Calculated results with some random noise added

Compound	Space group	Case	Theory	Remark	Result
monoclinic HfO2	P21/c	C at an O site next to C in place of one O atom	approximate HSE06	a level of C_O–C_O may be missing	association energy for C_O(-1) + C_O(+1) → C_O–C_O(0) 5.06 eV
alpha-Al2O3	-	C in place of one Al atom paired with interstitial H	approximate HSE06	C_Al–H_i(-4) can rearrange into a lower defect; some electrons of C_Al–H_i(-4) may be the host's own; C_Al–H_i(-4) may not be converged; the host may rearrange around C_Al(-3)	complex binding energy with E_F at the conduction band's bottom 1.9 eV
4H-carborundum	-	defect pair of silicon-site magnesium and silicon-site vanadium	approximate HSE06	-	(1−/2−) CTL above the VBM 2.35 eV